Approximate values from a learned model (not calculations)

* tetragonal V5Si3(110) deposited on hexagonal BN(0001): ML-r²SCAN+rVV10 (remark: this method failed a lab check) work of separation 0.5 J/m²
* YRhAs (yttrium rhodium arsenide) (space group Pnma): ML-DFT (r2SCAN) predicted band gap 0.0 eV
* Mo3Si (molybdenum silicide) (space group Pm-3n), (310) surface plane: an ML model of the study of adsorption in HSE06+D4 (starting from r²SCAN's structures) adsorption energy of S by HSE06+D4 -2.9 eV
* Zn2MnO3 (zinc manganese oxide) (space group Cm): ML-r²SCAN+U shear modulus 34 GPa
* Au(111)/ruthenium diboride-structured OsB2(210) interface: ML-r²SCAN+rVV10 (remark: this method failed a lab check) work of separation 2.4 J/m²
* orthorhombic AlInN2(010) [wurtzite (10-10)] on tetragonal ZnP2(001): ML-r²SCAN+rVV10 with HSE06 band edges valence offset (film less substrate) -0.9 eV
* orthorhombic perovskite GaGdO3: ML-DFT (r2SCAN) static dielectric constant 20
* F14GdHfSbZr (space group I4/m): ML-DFT (r2SCAN) predicted band gap 4.9 eV
* CsAgIn2Br8 (cesium silver indium bromide) (space group P-3): ML-r²SCAN+rVV10 hole mass 4 m_e
* La3Rh5 (space group Cmcm), (130) surface: ML-DFT (r2SCAN) work function 3.0 eV
* GeO9Ru3Sr(11-20) slab (space group P-6c2), from the bulk band edges: ML-DFT (r2SCAN) ionization potential 5.7 eV
* PdSnS (palladium tin sulfide) (space group P213), (100) surface plane: ML-r²SCAN+rVV10 surface energy 0.9 J/m2
* amorphous Ca0.69Ta0.22Fe0.09 alloy: ML-DFT (r2SCAN) (remark: a learned potential made the glass; the modulus is about 15% above a fully relaxed glass's) Young's modulus 23 GPa
* a-Zr0.63Hf0.3Sr0.07O1.93: ML-r²SCAN with HSE06's shift (remark: a learned potential made the glass; this method failed a lab check) predicted Tauc gap 5.2 eV
* CaO6P2 (space group C2/c), for T = 300 K: ML-DFT (r2SCAN) isotopically pure lattice thermal conductivity 2.0 W/(m K)
* Ta2B on GaAs(110): ML-DFT (r2SCAN) interface energy 1.4 J/m²
* a-Ga0.78B0.11Zn0.11O1.445: ML-r²SCAN with HSE06's shift (remark: a learned potential made the glass; this method failed a lab check) predicted Tauc gap 3.5 eV
* Li10O13Si4 (space group P-1), substitutional Ni impurity at the Li site: ML-r²SCAN with HSE06 band edges (remark: further charges may be stable) transition level above valence band (+1/0) 3.9 eV
* AgTaO3/NaTaxNb1−xO3 (x = 0.75) on a (001) NaTa0.75Nb0.25O3 substrate: an ML model of a dielectric-dependent hybrid + SOC (remark: this method failed a lab check) electron barrier from the first layer into the second 0.0 eV
* BaGeTeO6 (space group P312), N on O's site: ML-hybrid DFT (HSE06) (remark: further charges may be stable) transition level above valence band (0/-1) 3.0 eV
* Mo2C deposited on InAlAs2(001): ML-DFT (r2SCAN) interface energy 1.6 J/m²
* AlAs (aluminum arsenide) (space group F-43m), substitutional Mg impurity at the Al site: ML-hybrid DFT (HSE06) (remark: further charges may be stable) transition level above valence band (+1/0) 0.0 eV
* amorphous Ta69Hf25Bi6 oxide: ML-r²SCAN+rVV10 (remark: a learned potential made the glass) density 8.1 g/cm³
* Cu-Bi compound Cu2Bi3 (space group C2/m): ML-DFT (r2SCAN) shear modulus 15 GPa